ML-DFT-r2SCAN gives hafnium silicon tantalum lanthanum oxide glass (Si/(Hf+Si+Ta+La) = 0.27, La/(Hf+Si+Ta+La) = 0.06, Ta/(Hf+Si+Ta+La) = 0.05) (remark: a learned potential made the glass) a DC dielectric constant of 14.0. ML-DFT-r2SCAN gives amorphous Sn42In29P19Li10 oxide (remark: a learned potential made the glass) a DC dielectric constant of 12.4. ML-DFT-r2SCAN gives amorphous Al44Si21K18Zn17 oxide (remark: a learned potential made the glass) a DC dielectric constant of 7.15. ML-DFT-r2SCAN predicts that Al-Lu-O glass (cation ratio Al:Lu = 84:16) (remark: a learned potential made the glass) has a DC dielectric constant of 9.5.